Estimates for ideal, clean interfaces

Bi$_2$Te$_3$(0001) [R$\bar{3}$m]/CaSnF$_6$(11$\bar{2}$0) [R$\bar{3}$] was studied in surrogate r2SCAN+rVV10, where its work of separation equals 0.19 J/m².